Surrogate-model predictions for possibly hypothetical materials (not first-principles results):

When Ga6Cd5GeCl30 (P-4m2, No. 115) is calculated with ML-r²SCAN+rVV10 shifted to the HSE06 gap, the n (E ∥ c, λ = 589 nm) is 1.8.